At the ML-r²SCAN level, a BeTi/SiO₂ gate stack (remark: a learned potential made the glass) shows a unrelaxed work of separation of 3.1 J/m². At the ML-r²SCAN level, a Pt₃Os/Al₂O₃ gate stack (remark: a learned potential made the glass) shows a unrelaxed work of separation of 1.3 J/m². At the ML-r²SCAN level, a SrHf/SiO₂ gate stack (remark: a learned potential made the glass) shows a unrelaxed work of separation of 2.7 J/m². According to ML-r²SCAN, a PtPd₃/Al₂O₃ gate stack (remark: a learned potential made the glass) has a unrelaxed work of separation of 1.1 J/m². According to ML-r²SCAN, an InMg/ZrO₂ gate stack (remark: a learned potential made the glass) has a unrelaxed work of separation of 1.7 J/m². According to ML-r²SCAN, a Ta₃Ge/HfO₂ gate stack (remark: a learned potential made the glass) has a unrelaxed work of separation of 2.0 J/m². According to ML-r²SCAN, TiMn on amorphous Al2O3 (remark: a learned potential made the glass) has a unrelaxed work of separation of 3.2 J/m². According to ML-r²SCAN, IrMn on amorphous Al2O3 (remark: a learned potential made the glass) has a unrelaxed work of separation of 1.8 J/m². According to ML-r²SCAN, a Mn₃Lu/SiO₂ gate stack (remark: a learned potential made the glass) has a unrelaxed work of separation of 2.3 J/m². At the ML-r²SCAN level, a Fe₃Co/SiO₂ gate stack (remark: a learned potential made the glass) shows a unrelaxed work of separation of 1.5 J/m². At the ML-r²SCAN level, a Ta₃Ca/Al₂O₃ gate stack, with 2 interfacial O atoms per nm² (remark: a learned potential made the glass) shows a unrelaxed work of separation of 2.6 J/m². At the ML-r²SCAN level, a crystalline NiInC₂/HfO₂ gate stack (remark: a learned potential made the glass) shows a unrelaxed work of separation of 1.2 J/m².